| Crystal | Space group | System | Functional | Defect formation energy [eV] |
|---|---|---|---|---|
| AgBeBiCaSr<sub>4</sub> | No. 69 | neutral V<sub>Ca</sub>, under calcium-rich conditions | ML-r²SCAN | 0.98 |
| CdZnGeS4 | I-4 | neutral S vacancy, S-rich | ML-r²SCAN | 2.17 |
| Os<sub>3</sub>Ta | No. 187 | neutral V<sub>Ta</sub>, under tantalum-rich conditions | ML-r²SCAN | 3.14 |
| ordered CuGaS<sub>1.5</sub>Se<sub>0.5</sub> | No. 5 | neutral V<sub>Cu</sub>, under copper-rich conditions | ML-r2SCAN+rVV10 | 0.40 |
| As<sub>2</sub>Be<sub>2</sub>MnP<sub>3</sub> | No. 157 | neutral V<sub>Be</sub>, under beryllium-rich conditions | ML-r2SCAN+rVV10 | 2.02 |
| Hf2In2N | P-3m1 | neutral N vacancy, N-rich | ML-r²SCAN | 3.82 |
| O<sub>20</sub>Sc<sub>7</sub>W<sub>3</sub> | No. 65 | neutral V<sub>O</sub>, under oxygen-rich conditions | ML-r²SCAN | 0.25 |
| ordered YMg<sub>0.5</sub>Zn<sub>1.5</sub>Au<sub>2</sub> | No. 115 | neutral V<sub>Y</sub>, under yttrium-rich conditions | ML-r²SCAN | 3.27 |
| Ac<sub>2</sub>S<sub>7</sub>Si<sub>2</sub> | No. 2 | neutral V<sub>S</sub>, under sulfur-rich conditions | ML-r²SCAN | 2.37 |
| Cl<sub>18</sub>HNa<sub>6</sub>Th<sub>6</sub> | No. 1 | neutral V<sub>Cl</sub>, under chlorine-rich conditions | ML-r²SCAN | 4.30 |
| Ag<sub>2</sub>MgS<sub>4</sub>Sn | No. 121 | neutral V<sub>S</sub>, under sulfur-rich conditions | ML-r²SCAN | 1.90 |
| BaRh<sub>6</sub>SbSn<sub>3</sub> | No. 187 | neutral V<sub>Sb</sub>, under antimony-rich conditions | ML-r²SCAN | 3.96 |
| Y3Au7Ga4 | C2/m | neutral Y vacancy, Y-rich | ML-r²SCAN | 3.24 |
| NbSe<sub>2</sub>Sn | No. 194 | neutral V<sub>Se</sub>, under selenium-rich conditions | ML-r²SCAN | 3.27 |
| La5Fe2Au | I4/mcm | neutral Fe vacancy, Fe-rich | ML-r²SCAN | 0.37 |
| CdI | No. 164 | neutral V<sub>Cd</sub>, under cadmium-rich conditions | ML-r2SCAN+rVV10 | 1.09 |
| Cs<sub>2</sub>RbSe<sub>3</sub> | No. 14 | neutral V<sub>Cs</sub>, under cesium-rich conditions | ML-r²SCAN | 3.23 |
| FeN<sub>3</sub>Sr<sub>3</sub> | No. 176 | neutral V<sub>Sr</sub>, under strontium-rich conditions | ML-r²SCAN | 2.97 |
| In<sub>2</sub>NZr<sub>6</sub> | No. 225 | neutral V<sub>N</sub>, under nitrogen-rich conditions | ML-r²SCAN | 3.93 |
| ClCsO<sub>3</sub>S | No. 160 | neutral V<sub>S</sub>, under sulfur-rich conditions | ML-r²SCAN | 5.07 |
| Y4PdGa | C2/c | neutral Ga vacancy, Ga-rich | ML-r²SCAN | 2.20 |
| Si<sub>2</sub>Sr | No. 191 | neutral V<sub>Sr</sub>, under strontium-rich conditions | ML-r²SCAN | 2.24 |
| O<sub>7</sub>Pt<sub>2</sub>Tl<sub>2</sub> | No. 74 | neutral V<sub>O</sub>, under oxygen-rich conditions | ML-r²SCAN | 1.75 |
| ordered Na<sub>0.125</sub>Li<sub>1.875</sub>O | No. 160 | neutral V<sub>O</sub>, under oxygen-rich conditions | ML-r²SCAN | 6.81 |
| Ag<sub>5</sub>Br<sub>8</sub>Li | No. 82 | neutral V<sub>Br</sub>, under bromine-rich conditions | ML-r2SCAN+rVV10 | 0.66 |
| CoO<sub>5</sub>PaSr | No. 15 | neutral V<sub>O</sub>, under oxygen-rich conditions | ML-r²SCAN | 3.34 |
| CrOsSi | P-62m | neutral Cr vacancy, Cr-rich | ML-r²SCAN | 1.82 |
| Pb2Mg(AlO3)2 | C2/m | neutral O vacancy, O-rich | ML-r²SCAN | 5.22 |
| Ba<sub>2</sub>BiO<sub>5</sub>Rb | No. 71 | neutral V<sub>Ba</sub>, under barium-rich conditions | ML-r²SCAN | 8.43 |
| Mn3Rh4PdAgIn3 | P21 | neutral Ag vacancy, Ag-rich | ML-r²SCAN | 0.64 |
| Na<sub>2</sub>O<sub>9</sub>Ti<sub>4</sub> | No. 12 | neutral V<sub>Na</sub>, under sodium-rich conditions | ML-r²SCAN | 4.93 |
| Ni2Pd3Be3 | P4/mmm | neutral Ni vacancy, Ni-rich | ML-r²SCAN | 1.47 |